Estimates for ideal, clean interfaces

ML-r2SCAN+rVV10 gives the CdSnP2(101)/MnO(100) interface a work of separation of 0.8 J/m².
ML-r2SCAN+rVV10 gives the Ni(110)/NbRuSb(100) interface (remark: this method failed a lab check: work of separation) a work of separation of 3.1 J/m².
ML-r2SCAN+rVV10 gives the Ni3Si(110)/Pd2Si(10-10) interface a work of separation of 4.2 J/m².
ML-r2SCAN+rVV10 gives the DyH2(111)/ZrTe2(0001) interface a work of separation of 0.9 J/m².
ML-r2SCAN+rVV10 predicts that the HfTe2(0001)/ScPt(111) interface has a work of separation of 1.2 J/m².
ML-r2SCAN+rVV10 predicts that Mg(0001) on Ti-ended CaTiO3(010) (orthorhombic perovskite structure) (remark: this method failed a lab check: a work of adhesion's change between two substrates) has a work of separation of 1.2 J/m².
ML-r2SCAN+rVV10 gives the Ni3Si(111)/WS2(0001) interface (remark: this method failed a lab check: work of separation) a work of separation of 0.9 J/m².
ML-r2SCAN+rVV10 predicts that the FePt(101)/PrMg(111) interface has a work of separation of 3.4 J/m².
ML-r2SCAN+rVV10 predicts that P63/mmc Os(10-10) on R-3m CaCN2(01-12) (remark: this method failed a lab check: work of separation) has a work of separation of 1.1 J/m².
ML-r2SCAN+rVV10 gives RuAl(110) on Hf-ended SrHfO3(010) (orthorhombic perovskite structure) (remark: this method failed a lab check: a work of adhesion's change between two substrates) a work of separation of 1.6 J/m².
ML-r2SCAN+rVV10 gives the LiZn(111)/Nb3Te4(10-10) interface a work of separation of 1.2 J/m².
ML-r2SCAN+rVV10 gives the Cu(100)/Co2AlSi2(11-20) interface a work of separation of 3.1 J/m².
ML-r2SCAN+rVV10 gives the Mo3Te4(10-11)/BaPd(010) interface a work of separation of 1.2 J/m².
ML-r2SCAN+rVV10 predicts that Fm-3m Cu(110) on P2/c ZnWO4(010) (remark: this method failed a lab check: work of separation) has a work of separation of 1 J/m².
ML-r2SCAN+rVV10 gives the ThO2(110)/LaGaO3(100) interface a work of separation of 1.5 J/m².
ML-r2SCAN+rVV10 gives the RuSb2(110)/MgH2(110) interface a work of separation of 0.5 J/m².
ML-r2SCAN+rVV10 gives I4/m Ta4N5(100) on P63/mmc Tc(10-10) a work of separation of 3.5 J/m².
ML-r2SCAN+rVV10 gives the SmRh(111)/BaMg2Bi2(0001) interface (remark: this method failed a lab check: work of separation) a work of separation of 2 J/m².
ML-r2SCAN+rVV10 gives the NbGe2(10-11)/hexagonal GaN(10-10) interface (remark: this method failed a lab check: work of separation) a work of separation of 1.8 J/m².
ML-r2SCAN+rVV10 predicts that the Nb2B3(010)/RbI(100) interface (remark: this method failed a lab check: work of separation) has a work of separation of 0.5 J/m².
ML-r2SCAN+rVV10 predicts that Im-3m Cr(100) on P4/nmm PrOCl(001) (remark: this method failed a lab check: work of separation) has a work of separation of 0.5 J/m².
ML-r2SCAN+rVV10 predicts that the Nb3Au(100)/HoMg(110) interface has a work of separation of 3 J/m².
ML-r2SCAN+rVV10 predicts that the ZnFe2O4(111)/MnPS3(001) interface has a work of separation of 0.4 J/m².
ML-r2SCAN+rVV10 predicts that the Ta2B(101)/Zr3AlN(001) interface has a work of separation of 3.7 J/m².